Wherever a method is named below, the value is a machine-learned estimate of what it would give, not a calculation or measurement. Some random noise has been added.

For the Al3Sc(111)/B-ended aluminium diboride-type VB2(0001) interface after the addition of a sheet density of 1.0e15 N atoms per cm² (remark: not checked against measurements), the impurity-modified work of separation expected from surrogate r2SCAN is about 0.54 J/m2.
The surrogate r2SCAN prediction for the separation energy per unit area (after relaxation, impurity kept on the side that minimizes the energy) of K(110) deposited over N at 0.50 monolayer coverage on Co2Si-type Ni2Si(100) (remark: not checked against measurements) is 1.4 J/m2.
When Cr(110) deposited over C at a coverage of 0.39 ML on β-silicon nitride-type Si3N4(10-10) (remark: not checked against measurements) is treated with surrogate r2SCAN, the work of separation is 1.97 J/m².
With the surrogate r2SCAN functional, the separation energy per unit area (after relaxation, impurity kept on the side that minimizes the energy) for the interface between Pt3Sn(111) and V-ended VB2(0001) (aluminium diboride structure) containing Cr at a coverage of 0.19 ML (remark: not checked against measurements) works out to 4.2 J/m2.
The surrogate r2SCAN functional places the relaxed work of separation (cost per unit area of detaching the film, with the impurity on the more favourable face) for W(110) on HfC(001) (rock salt structure) with Ti at a coverage of 0.58 ML where the two meet (remark: not checked against measurements) at about 2.9 J/m².
Here the interfacial work of separation for a film of Ag(111) on IrO2(110) (rutile structure) with O at an areal density of 12.2 nm^-2 at the interface (remark: this method has passed no lab check, and failed one on pairs that react) is given by surrogate r2SCAN+rVV10 as 1.7 J/m².
For Ag(111) bonded to ZrO2-ended BaZrO3(001) (cubic perovskite structure) with C at an areal density of 11.4 nm^-2 in between (remark: this method failed a lab check: a work of adhesion's change between two substrates), the relaxed work of separation (impurity left on the energetically preferred surface) expected from surrogate r2SCAN+rVV10 is 0.91 J/m2.
Q: What is the surrogate r2SCAN+rVV10 relaxed adhesion energy (work per area to split the interface, minimized over which surface keeps the impurity) for a layer of Ru(0001) on a substrate of zircon-type YVO4(100) with Cl at an areal density of 10.1 nm^-2 sandwiched between them (remark: this method failed a lab check: a work of adhesion's change between two substrates)? A: 0.6 J/m².
What does surrogate r2SCAN+rVV10 give for the relaxed separation work (lower of the values for leaving the impurity on the film or on the substrate) of the Nb(110)/Ta2C(01-11) (anti-CdI2 structure) interface after the addition of 10.3 B atoms per square nanometre (remark: this method has passed no lab check, and failed one on pairs that react)? about 5.01 J/m².
At the surrogate r2SCAN level, the work of adhesion (energy per area to part the interface into relaxed surfaces, leaving the impurity where the energy is lower) for CuPd(110) in contact with PtCoO2(11-20) (delafossite structure) across an interface containing 8.7 atoms/nm² of N (remark: not checked against measurements) is 0.83 J/m².
Modelling the Au(001)-on-SnO2(100) (rutile structure) interface carrying 2.2e14 C atoms per square centimetre (remark: not checked against measurements) with surrogate r2SCAN, one finds that the relaxed film-substrate work of separation is about 0.04 J/m2.
The surrogate r2SCAN data give the separation energy per unit area (after relaxation, impurity kept on the side that minimizes the energy) for Rh(001)/fluorite-type ThO2(111) with 1/2 ML of Mn between film and substrate (remark: not checked against measurements) as 1.1 J/m2.
For reference, the surrogate r2SCAN impurity-modified work of separation for an overlayer of Pb(001) on Al-ended 211 MAX-type Ti2AlN(0001) with 9.5e14 F atoms per square centimetre at the buried interface (remark: not checked against measurements) is 0.49 J/m2.
Surrogate r2SCAN impurity-modified work of separation for an overlayer of Co(0001) on YOF(0001) (rhombohedral oxyfluoride structure) with F at a dose of 1.1e15 cm^-2 at the buried interface (remark: not checked against measurements): 0.28 J/m2.
Modelling the W(110)/SrMoO3(110) (cubic perovskite structure) boundary decorated with 9.0e14 atoms/cm² of Si (remark: this method has passed no lab check, and failed one on pairs that react) with surrogate r2SCAN+rVV10, one finds that the work of adhesion (energy per area to part the interface into relaxed surfaces, leaving the impurity where the energy is lower) is 2.1 J/m².
The relaxed adhesion energy (work per area to split the interface, minimized over which surface keeps the impurity) for Ru(0001)/Zr-ended orthorhombic perovskite-type CaZrO3(010) with C at 12.5 atoms per nm² between film and substrate (remark: this method failed a lab check: a work of adhesion's change between two substrates), according to surrogate r2SCAN+rVV10, is 2.00 J/m².
